| Compound | Space group | System | Theory | Remark | Result |
|---|---|---|---|---|---|
| NiZn₃ | Cmmm | (001)-oriented surface | ML-DFT (r2SCAN) | - | work function 4.3 eV |
| Al0.25Ga0.75As/GaAs on Zn0.6875Cd0.3125S(001) | - | - | ML-HSE06 + SOC | this method failed a lab check | electron barrier from the first layer into the second -0.1 eV |
| La2Sn5 on diamond(001) | - | - | ML-DFT (r2SCAN) | - | interface energy 4.1 J/m² |
| SrLa₃SbSe₄ | P2₁/m | (110)-oriented surface | ML-RPBE | - | adsorption energy of H by RPBE 0.3 eV |
| a-Te₄₈Si₄₄Se₈ | - | - | ML-r2SCAN+rVV10 | a learned potential made the glass | formation energy 0.0 eV/atom |
| LaRhIn₂ | Cmcm | - | ML-DFT (r2SCAN) | - | formation energy -0.8 eV/atom |
| a-CaO–SiO₂–Li₂O (55.5 mol% CaO, 39.8 mol% SiO₂, 4.7 mol% Li₂O) | - | - | ML-r2SCAN+rVV10 | a learned potential made the glass | formation energy -3.2 eV/atom |
| Ca₅Ge₃O₁₁ | P1̄ | Cl_O, in the growth that favours it most | ML-r2SCAN with HSE06 band edges | further charges may be stable | formation energy with Fermi level in mid gap 1.1 eV |
| interface between crystalline Nb₃TiC₄ and a-SiO₂ | - | - | ML-DFT (r2SCAN) | a learned potential made the glass; this method failed a lab check | effective work function 4.1 eV |
| film of cubic LaPd₃(100) on α-BaCu₂Se₂(100) | - | - | ML-r2SCAN+rVV10 with HSE06 band edges | this method failed a lab check | electron barrier 1.0 eV |
| Hf3O3P2 | Cmcm | (110) surface, from the bulk band edges | ML-DFT (r2SCAN) | - | ionization potential 5.1 eV |
| ordered GaSb₀.₅P₀.₅ | P4̄m2 | - | ML-HSEsol | - | static dielectric constant 13 |